## HfZrCl8 (C2)
ML-r²SCAN+rVV10 results
estimated band gap E_g: 3.61 eV

## Cmcm Pd3Te2(010) on P-3m1 CaMg2Sb2(0001), fit 2
ML-r²SCAN+rVV10 results
remark: this method failed a lab check
work of separation per unit area: 1.38 J/m²

## rhombohedral Co₃NiSb₁₂Yb (R-3)
ML-DFT (r2SCAN) results
ΔH_f: -0.24 eV per atom

## monoclinic AsCd₂Na₃O₆ (C2/m)
ML-DFT (r2SCAN) results
electron band mass: 0.33 mₑ

## rhombohedral NSc₂Se (R-3m)
ML-DFT (LDA) results
ΔH_f: -1.96 eV per atom

## tetragonal FeGa₂Sn (P4/mmm)
ML-DFT (r2SCAN) results
modulus of rigidity (G): 30.9 GPa

## tetragonal Ga₂S₄Te (I4/m)
ML-HSE06+D3 results
estimated band gap E_g: 2.58 eV

## Zn3TeSe2 (Cc), (010) surface, from the bulk band edges
ML-r²SCAN+rVV10 results
ionisation energy: 5.68 eV

## (103)-oriented tetragonal AcGe₃ surface (I4/mmm)
ML-DFT (r2SCAN) results
specific surface energy: 0.58 J/m²

## Fm-3m NaI(100) on P63/mmc Cd(0001), fit 3
ML-r²SCAN+rVV10 results
remark: this method failed a lab check
work of separation per unit area: 0.38 J/m²

## tetragonal GeMg₃ (I4/mmm)
ML-DFT (r2SCAN) results
estimated band gap E_g: 0.00 eV

## hexagonal In₃Nb₅ (P6₃/mcm), neutral niobium vacancy, Nb-rich limit
ML-DFT (r2SCAN) results
E_form: 1.47 eV